ML-HSE06 hybrid DFT predicts that CaHfNp2O8 (space group No. 15) has an optical dielectric constant of 4.59. ML-HSE06 hybrid DFT predicts that HgNi2C2O7 (space group P-1) has an optical dielectric constant of 3.49. ML-HSE06 hybrid DFT predicts that Sc3AsO6 (space group Pbca) has an optical dielectric constant of 4.19. ML-r2SCAN meta-GGA predicts that CdAsYTe (space group No. 31) has an ε∞ (r2SCAN) of 9.3. ML-r2SCAN+rVV10 and HSE06 gives Cu(OCP)2 (space group No. 2) an optical dielectric constant of 4.39. ML-r2SCAN meta-GGA gives Ba3Tm2Sc8TeO21 (space group No. 1) an ε∞ (r2SCAN) of 4.04. ML-r2SCAN meta-GGA predicts that MgAlF5 (space group No. 15) has an optical dielectric constant of 1.92. ML-r2SCAN meta-GGA gives InPdNO6 (space group No. 102) an optical dielectric constant of 6.86. ML-r2SCANh gives LiGe3AsTe5 (space group Cm) an optical dielectric constant of 21.9. ML-HSE06 hybrid DFT gives Y6InBi2B7O24 (space group R32) an optical dielectric constant of 3.51. ML-PBEsol+U gives copper niobate (space group No. 12) an optical dielectric constant of 5.76. ML-r2SCAN meta-GGA predicts that BaAlSiH (space group No. 156) has an ε∞ (r2SCAN) of 12.1. ML-HSE06 hybrid DFT gives Sr4N2AtBr (space group R-3m) an optical dielectric constant of 4.79. ML-HSE06 hybrid DFT gives Ho3CrIn2Te3O18 (space group P-31c) an optical dielectric constant of 3.80. ML-r2SCAN and r2SCAN+rVV10 predicts that MgSe2O6F2 (space group No. 147) has an optical dielectric constant of 2.44. ML-HSE06 hybrid DFT predicts that Ca4Ga6O12Te (space group No. 217) has an optical dielectric constant of 3.05. ML-HSE06 hybrid DFT predicts that TiPb3O8 (space group No. 206) has an optical dielectric constant of 6.06. ML-r2SCAN0 gives SrCaSi2F12 (space group No. 111) an optical dielectric constant of 1.89. ML-HSE06 hybrid DFT predicts that sodium metavanadate (space group No. 57) has an optical dielectric constant of 3.08. ML-r2SCAN meta-GGA predicts that ZnAlAsS (space group No. 9) has an ε∞ (r2SCAN) of 6.88. ML-HSE06 hybrid DFT predicts that Sr3Mg3P4 (space group I41/acd) has an optical dielectric constant of 6.98. ML-HSE06 hybrid DFT gives cadmium iodide (space group No. 164) an optical dielectric constant of 4.74. ML-r2SCAN meta-GGA gives K3Sc3HfS8 (space group No. 166) an ε∞ (r2SCAN) of 5.20. ML-r2SCAN+U+rVV10 and HSE06 predicts that C3H3CuMnO6 (space group No. 198) has an optical dielectric constant of 2.54.